According to ML-r2SCAN+rVV10, BaNiBi2 [Cmcm, No. 63] has an interband ε2 (1.5 eV) of 16.0.
At the ML-r2SCAN+rVV10 level, a (100)-oriented CsAsS2 surface [P21/c, No. 14] shows a predicted gap at face of 2.12 eV.